Estimates, from a fitted model

For each compound: ML-estimated average atomic volume [Å³]; ML-estimated formation enthalpy per atom [eV/atom]; ML-estimated bulk modulus B [GPa]; ML-estimated Debye temperature [K]
ZrAsSe is 20.0 -1.2 104 350
Ba2LiInSi2 is 27.9 -0.47 38.0 250
Pr7BAs2O17 is 14.45 -3.2 121 390
Sr2PrNbO6 is 14.69 -3.3 130 410
NaCaGaH2OF6 is 11.45 -2.8 51 380
RbP3Se2O12 is 14.12 -1.9 33.0 330
La3Cu9(OH)19Cl8 is 11.82 -1.4 47.1 340
Li2Zn3Se4O12 is 13.60 -1.4 37.5 310
triclinic Y3SbO7 (space group P-1, triclinic) is 13.10 -3.3 159 530
ZnH7C6N2ClO3 is 10.92 -0.42 15.2 300
BaH10P4N8O6 is 10.51 -1.0 30.5 360
Ca13Ge21.56Sn0.44Cu50 is 15.54 -0.26 94 310
Mg2TaInO6 is 11.20 -2.8 169 510
rhombohedral Ba3FeRhO6 (space group R-3c, rhombohedral) is 15.31 -2.3 114 320
Ti8H5O4F is 9.49 -1.7 161 620
hexagonal Nd6Hg(SiSe7)2 (space group P6_3, hexagonal) is 25.2 -1.6 57 220
monoclinic NiAl2Se4 (space group C2/m, monoclinic) is 21.7 -0.9 41.8 230
Li2CrTeO6 is 10.04 -1.9 112 560
Ca2NbN3 is 15.24 -1.3 98 450
Sb2CuTe2S2O14 is 13.84 -1.4 41.9 300
SrMn1.84Cr0.16BiO6 is 12.23 -2.1 116 400
AlSb2 is 26.9 -0.16 50.1 250
ZrN0.819Sb0.091 is 13.52 -1.8 197 500
Nb2Se3O11 is 14.55 -1.7 31.0 300
CoInS7Tb3 is 21.2 -1.7 67 280
Sm2MnTe5Br2O13 is 17.10 -1.8 46.7 250
Co2SnF is 13.25 -0.77 142 320
NdInTe is 29.1 -1.2 54 200
PH4NO2 is 9.50 -1.0 15.6 330
orthorhombic CaH4N4O6 (space group C222_1, orthorhombic) is 10.62 -0.72 23.5 320
La2CuSe4O12 is 15.24 -1.8 45.7 300
SmB(PSe4)2 is 25.8 -0.60 24.8 180